Compound; Symmetry; System; Theory; Remark; Result
P-421c Pd4Se(100) on P3121 GeO2(10-10); -; -; ML-r2SCAN+rVV10 with HSE06 band edges; this method failed a lab check; barrier height ΦBn 2.10 eV
orthorhombic LaRhIn₂ intermetallic; No. 63; (021) surface; ML-r2SCAN meta-GGA; -; work function 3.38 eV
Zr2Fe2Ru2W; Amm2; (010) surface; ML-r2SCAN meta-GGA; -; work function 4.04 eV
ScN3O9; Cc; (010) surface; ML-r2SCAN meta-GGA; -; E_surf 0.29 J/m²
Fm3̄m potassium iodide (100) on F4̄3m cadmium sulfide (111)A; -; -; ML-r2SCAN+rVV10 with HSE06 band edges; -; VBO (film relative to the substrate) -0.69 eV
NiPt6Se17; Immm; (101) surface; ML-BEEF-vdW, on RPBE's structures; -; HCOO adsorption energy (BEEF-vdW) -0.50 eV
orthorhombic Ba₂IrZn₃Sn₄ intermetallic; No. 63; -; ML-r2SCAN meta-GGA; -; shear modulus 27.5 GPa
interface of In₀.₆₂₅Ga₀.₃₇₅As₀.₉₃₇₅P₀.₀₆₂₅ with Al₀.₅₆₂₅Ga₀.₄₃₇₅As₀.₁₂₅Sb₀.₈₇₅ on a (001) In₀.₈₇₅Ga₀.₁₂₅P substrate; -; -; ML-HSE06 with spin–orbit coupling; this method failed a lab check; CBO (second layer relative to the first layer) 0.87 eV
NaSr7Am8Zn24Te8Se24; C2; -; ML-HSE06 hybrid DFT; -; estimated energy gap 0.56 eV
tetragonal YPt₅Ga₂ intermetallic; No. 139; -; ML-r2SCAN meta-GGA; -; shear modulus 67 GPa
Ba3InN3; P1; at 300 K; ML-r2SCAN meta-GGA; -; κ_lat without phonon-isotope scattering 1.10 W m-1 K-1
a-Ge₀.₅₅S₀.₂₄Ba₀.₂₁; -; -; ML-r2SCAN+rVV10; a learned potential made the glass; elastic modulus 46.5 GPa